ML-r2SCAN+rVV10 predicts that Ta28H26Sn2 (I4, No. 79) has a predicted bandgap energy of 0.00 eV.
ML-r2SCAN+rVV10 on a learned potential's paths gives S hopping between interstitial positions in ordered Cd0.75Zn0.25S (P-43m, No. 215) (path: the easiest) a migration energy barrier of 0.55 eV.
ML-r2SCAN on a learned potential's paths gives Ba hopping between interstitial positions in Zr7Ba2O16 (R-3, No. 148) (ion charge: 2, path: the easiest) a migration energy barrier of 1.38 eV.
ML-r2SCAN+rVV10 gives YBeCsTe3 (Cmcm, No. 63) an enthalpy of formation of -1.27 eV/atom.
ML-r2SCAN+rVV10 gives monolayer PtSe2 supported on TiN (100) a work of separation without relaxation of 1.02 J/m².
ML-r2SCAN meta-GGA predicts that TiCaO3 (Pnma, No. 62) (remark: without LO-TO splitting) has a highest-frequency Γ mode without LO–TO splitting of 819 1/cm.
ML-r2SCAN+rVV10 predicts that C13H19NO2 (P-1) has a bulk modulus B_0 of 12.4 GPa.
ML-r2SCAN+rVV10 gives ZnCdMgTeO6 (P-1, No. 2) (remark: without LO-TO splitting) a highest-frequency Γ mode without LO–TO splitting of 745 1/cm.